amorphous Sn42Ta23Fe23Ni12 by ML-DFT (r2SCAN) (remark: a learned potential made the glass) => formation energy per atom 0.21 eV atom⁻¹
melt-quenched amorphous Co73P15B12 by ML-DFT (r2SCAN) (remark: a learned potential made the glass) => formation energy per atom -0.08 eV atom⁻¹
amorphous Mn42Ge20Te22Se16 by ML-r²SCAN+rVV10 (remark: a learned potential made the glass) => formation energy per atom -0.23 eV atom⁻¹
amorphous Ge29Ag49Te22 by ML-r²SCAN+rVV10 (remark: a learned potential made the glass) => formation energy per atom 0.15 eV atom⁻¹
glassy 62.7SiO2–20.5Al2O3–16.9MgO (mol%) by ML-r²SCAN+rVV10 (remark: a learned potential made the glass) => formation energy per atom -3.04 eV atom⁻¹
amorphous Nb43Ti36Ge21 oxide by ML-r²SCAN+rVV10 (remark: a learned potential made the glass) => formation energy per atom -2.76 eV atom⁻¹
glassy 62.1TiO2–17.9HfO2–14.7ZrO2–5.3Al2O3 (mol%) by ML-r²SCAN+rVV10 (remark: a learned potential made the glass) => formation energy per atom -3.42 eV atom⁻¹
glassy In6Ta38C56 by ML-r²SCAN+rVV10 (remark: a learned potential made the glass) => formation energy per atom -0.27 eV atom⁻¹
glassy 38.6TeO2–26.1ZrO2–13.6La2O3–21.6TiO2 (mol%) by ML-r²SCAN+rVV10 (remark: a learned potential made the glass) => formation energy per atom -2.74 eV atom⁻¹
melt-quenched amorphous Fe60Co28Cr12 by ML-DFT (r2SCAN) (remark: a learned potential made the glass) => formation energy per atom 0.16 eV atom⁻¹
amorphous Zn68Fe16In16 oxide by ML-r²SCAN+rVV10 (remark: a learned potential made the glass) => formation energy per atom -1.67 eV atom⁻¹
glassy Al0.54B0.32Si0.14O0.613N0.638 by ML-r²SCAN+rVV10 (remark: a learned potential made the glass) => formation energy per atom -1.99 eV atom⁻¹